Estimates for ideal, clean interfaces

| Compound | Functional | Remark | Result |
|---|---|---|---|
| LaRh(010)/ZnP₂(001) stack | surrogate r2SCAN+rVV10 | this method failed a lab check: work of separation | work of separation (WoS) 1.36 J/m² |
| TaO₂(100)/Ni₂Ge(101) stack | surrogate r2SCAN+rVV10 | - | work of separation (WoS) 1.29 J/m² |
| Zn(0001) coating on Mo-terminated Mo₃Si(110) | surrogate r2SCAN+rVV10 | this method has passed no lab check, and failed one on pairs that react | interfacial cleavage energy 3.77 J/m² |
| V₃Si(100)/Li₂AgSb(100) stack | surrogate r2SCAN+rVV10 | this method failed a lab check: work of separation | work of separation (WoS) 2.25 J/m² |
| P-421c Pd4Se(100) on C2/m Ni3Sn4(001) | surrogate r2SCAN+rVV10 | - | work of separation (WoS) 3.23 J/m² |
| Pm-3m YbIn(100) on R-3m Sb(0001) | surrogate r2SCAN+rVV10 | - | work of separation (WoS) 1.38 J/m² |
| TiAlN₂(001) [rock salt (100)]/CuCl(110) stack | surrogate r2SCAN+rVV10 | this method failed a lab check: work of separation | work of separation (WoS) 0.85 J/m² |
| CuAu(101) coating on Sc₂Si₂O₇(110) | surrogate r2SCAN+rVV10 | this method failed a lab check: a work of adhesion's change between two substrates | interfacial cleavage energy 0.66 J/m² |
| SnO₂(100)/PtS(110) stack | surrogate r2SCAN+rVV10 | - | work of separation (WoS) 1.12 J/m² |
| Pt(111) coating on tetragonal zirconia-structured HfO₂(001) | surrogate r2SCAN+rVV10 | this method failed a lab check: a work of adhesion's change between two substrates | interfacial cleavage energy 1.27 J/m² |
| Y₅Si₃(0001)/c-BN(111)A stack | surrogate r2SCAN+rVV10 | this method failed a lab check: work of separation | work of separation (WoS) 2.58 J/m² |
| Sn(100)/Sb(01-15) stack | surrogate r2SCAN+rVV10 | - | work of separation (WoS) 0.61 J/m² |
| P63/mcm Ta5N6(0001) on Cmcm InBr(010) | surrogate r2SCAN+rVV10 | this method failed a lab check: work of separation | work of separation (WoS) 1.49 J/m² |
| Fm-3m Ir2P(100) on Pnnm In4Se3(010) | surrogate r2SCAN+rVV10 | this method failed a lab check: work of separation | work of separation (WoS) 1.26 J/m² |
| Fm-3m Cu(110) on I-42d ZnSnSb2(110) | surrogate r2SCAN+rVV10 | this method failed a lab check: work of separation | work of separation (WoS) 2.14 J/m² |
| Ba₂Nb₅O₉(001)/BaAgP(10-10) stack | surrogate r2SCAN+rVV10 | this method failed a lab check: work of separation | work of separation (WoS) 0.69 J/m² |
| Cr(110) coating on β-gallia-structured Ga₂O₃(010) | surrogate r2SCAN+rVV10 | this method failed a lab check: a work of adhesion's change between two substrates | interfacial cleavage energy 3.1 J/m² |
| YNi₂(110)/MgTiO₃(01-12) stack | surrogate r2SCAN+rVV10 | this method failed a lab check: work of separation | work of separation (WoS) 1.74 J/m² |
| SrS(100)/PbBi₂S₄(001) stack | surrogate r2SCAN+rVV10 | - | work of separation (WoS) 0.39 J/m² |
| CuNbO₃(110)/CdTe(110) stack | surrogate r2SCAN+rVV10 | - | work of separation (WoS) 0.54 J/m² |
| Nb₅Te₄(110)/Pd₄S(110) stack | surrogate r2SCAN+rVV10 | - | work of separation (WoS) 2.19 J/m² |
| MoC(10-10)/SrNbO₃(010) stack | surrogate r2SCAN+rVV10 | - | work of separation (WoS) 3.41 J/m² |
| P63/mmc Ti(10-10) on P6/mmm MgB2(10-10) | surrogate r2SCAN+rVV10 | - | work of separation (WoS) 5.91 J/m² |
| Ir₄Si₅(10-1)/ZrRu(100) stack | surrogate r2SCAN+rVV10 | - | work of separation (WoS) 4.05 J/m² |
| AuSn(0001)/Na₂Te(111) stack | surrogate r2SCAN+rVV10 | this method failed a lab check: work of separation | work of separation (WoS) 0.74 J/m² |
| Fm-3m Au(111) on Im-3m V(111) | surrogate r2SCAN+rVV10 | - | work of separation (WoS) 3.57 J/m² |
| TaTe₄(100)/Ti₉Se₂(010) stack | surrogate r2SCAN+rVV10 | - | work of separation (WoS) 1.79 J/m² |
| Ga(010) coating on tetragonal zirconia-structured HfO₂(001) | surrogate r2SCAN+rVV10 | this method failed a lab check: a work of adhesion's change between two substrates | interfacial cleavage energy 0.9 J/m² |
| P2/c MgWO4(010) on R-3m MgCN2(01-12) | surrogate r2SCAN+rVV10 | - | work of separation (WoS) 0.98 J/m² |
| ErMg(100)/LaSeF(10-10) stack | surrogate r2SCAN+rVV10 | this method failed a lab check: work of separation | work of separation (WoS) 1.69 J/m² |
| tetragonal MoO₂(001)/Rb₂Se(111) stack | surrogate r2SCAN+rVV10 | this method failed a lab check: work of separation | work of separation (WoS) 0.62 J/m² |
| P42/mnm MgF2(110) on Fm-3m CeO2(110) | surrogate r2SCAN+rVV10 | - | work of separation (WoS) 0.78 J/m² |